Surrogate-model predictions

Compound & Method & Remark & Work of separation [J/m²] \\
\hline
antiperovskite K3AuO(110)/orthorhombic RuP2(010) junction & ML-estimated r²SCAN+rVV10 & - & 0.6 \\
C2/m Sr2Ru3O10(100) on Pmn21 Cu2HgSiS4(010) & ML-estimated r²SCAN+rVV10 & this method failed a lab check: work of separation & 0.5 \\
tetragonal FePt(101)/orthorhombic AuSn4(010) junction & ML-estimated r²SCAN+rVV10 & - & 2.4 \\
tetragonal Co2B(101)/tetragonal ZrSiS(001) junction & ML-estimated r²SCAN+rVV10 & - & 1.6 \\